Machine-learning estimates, not calculations

estimated HSE06 predicts that a nearest-neighbor N<sub>O</sub>–V<sub>O</sub> pair in ferroelectric orthorhombic HfO<sub>2</sub> (remark: shallow levels aren't counted) has a transition level ε(0/+) measured from the VBM of 4.08 eV. ML-predicted HSE06 predicts that a nearest-neighbor Li<sub>i</sub>–Ni<sub>i</sub> pair in alpha-Al<sub>2</sub>O<sub>3</sub> has a pair binding energy (Fermi energy at mid-gap, positive if bound) of -0.09 eV. ML-estimated HSE06 predicts that a nearest-neighbor Ga<sub>Si</sub>–N<sub>i</sub> pair in 4H-SiC (space group P6<sub>3</sub>mc, no. 186) (remark: shallow levels aren't counted) has a transition level ε(2−/−) measured from the VBM of 2.67 eV. estimated HSE06 predicts that a nearest-neighbor Hf<sub>Al</sub>–Na<sub>Al</sub> pair in wurtzite AlN (space group P6<sub>3</sub>mc, no. 186) has a pair binding energy (Hf<sub>Al</sub><sup>+</sup> + Na<sub>Al</sub><sup>2-</sup> ⇌ (Hf<sub>Al</sub>–Na<sub>Al</sub>)<sup>-</sup>, positive if bound) of 1.23 eV. surrogate HSE06 predicts that a nearest-neighbor Au<sub>Si</sub>–Au<sub>Si</sub> pair in diamond cubic Si (remark: shallow levels aren't counted) has a transition level ε(0/+) measured from the VBM of 0.07 eV. ML-estimated r2SCAN predicts that Ta diffusing interstitially in monoclinic gallium oxide Ga<sub>2</sub>O<sub>3</sub> (space group C2/m, no. 12) (β-phase, charge state +1) has a migration barrier of 1.22 eV. ML-estimated HSE06 gives a nearest-neighbor Ag<sub>Zr</sub>–W<sub>Zr</sub> pair in monoclinic ZrO<sub>2</sub> (space group P2<sub>1</sub>/c, no. 14) a pair binding energy (Ag<sub>Zr</sub><sup>3-</sup> + W<sub>Zr</sub><sup>0</sup> ⇌ (Ag<sub>Zr</sub>–W<sub>Zr</sub>)<sup>3-</sup>, positive if bound) of 0.2 eV.